Crystal; Method; Remark; Valence band step from Si₀.₂₁₈₇₅Ge₀.₆₈₇₅Sn₀.₀₉₃₇₅ to Ge [eV]
Ge–Si₀.₂₁₈₇₅Ge₀.₆₈₇₅Sn₀.₀₉₃₇₅ heterointerface, pseudomorphic on Si₀.₀₃₁₂₅Ge₀.₉₆₈₇₅(001); ML-HSE06 + spin-orbit coupling; this method failed a lab check; 0.00